props['Ag₃RuS₄']['ML-estimated volume per atom'] = '19.93 Å³ per atom'